Formula; Symmetry; Case; Theory; Predicted surface bandgap Eg [eV]
orthorhombic CaTi2O5(010); Cmcm; -; ML-r2SCAN meta-GGA; 2.88
orthorhombic BaCO3(100); Pnma; -; ML-r2SCAN meta-GGA; 4.53
YAgSn2S4; P2/m; (100) surface; ML-r2SCAN meta-GGA; 0.78
Hg(NO3)2; Ccce; (110) surface; ML-r2SCAN meta-GGA; 2.51